ML-r2SCAN+U gives a (11-20)-oriented HoFeZn2O5 surface (P63/mmc, #194) a specific surface energy of 1.24 J/m2.
ML-r2SCAN+rVV10 predicts that a (201)-oriented Sn4GeSe6 surface (Cc, #9) has a specific surface energy of 0.27 J/m2.
ML-DFT (r2SCAN) gives a (112)-oriented PdIr3Se2 surface (P-4m2, #115) a specific surface energy of 0.89 J/m2.
ML-DFT-PBEsol predicts that a (100)-oriented Zr3Ge surface (P42/n, #86) has a specific surface energy of 1.96 J/m2.